Estimates for ideal, clean interfaces

[ML-estimated r2SCAN+rVV10] β-Mo₂N(101)/hexagonal CuS(0001) interface: ideal work of separation = 3.62 J/m^2